ML estimates for real and hypothetical materials:

Task: estimate the ML-r2SCAN+rVV10 result for the IrSi(011)/BaSnO3(100) interface (remark: this method failed a lab check).
Answer: work of separation 2.43 J/m²

Q: What does ML-r2SCAN give for the monoclinic Mg2Zn3SiO8(010) surface in #14?
A: The ionization potential is 5.79 eV.

Q: What does ML-r2SCAN give for a single calcium impurity atom in hexagonal Cu in #194?
A: The heat of solution from its element is 1.22 eV.

Task: estimate the ML-r2SCAN+rVV10 result for CuZn(110) on top of SrF2(110) (remark: this method failed a lab check).
Answer: work of separation 0.43 J/m²

Task: estimate the ML-r2SCAN result for the Sr3Pd–Al2O3 interface (remark: a learned potential made the glass).
Answer: unrelaxed work of separation 2.18 J/m²

Task: estimate the ML-r2SCAN result for the amorphous SiO2/HfO2 interface modified by an oxide layer of 75 at.% Tl and 25 at.% Rb on a cation basis (remark: a learned potential made the glass; this method failed a lab check; the HfO2 is largely crystalline).
Answer: threshold shift -1.406 V

Task: estimate the ML model of the study of a defect (r2SCAN, against HSE06's band edges, with one trapped carrier's self-interaction removed) result for a tantalum-for-gallium substitution (Ta_{Ga}) in triclinic ordered In0.5Ga1.5O3 in #2 (remark: further charges may be stable).
Answer: defect's formation energy in mid-gap, under the growth that favours it -1.47 eV

Q: What does ML-r2SCAN+U give for a neutral germanium vacancy (V_{Ge}) in orthorhombic CoGe3Pb2O11 in #45 (under germanium-rich conditions)?
A: The formation energy is 8.09 eV.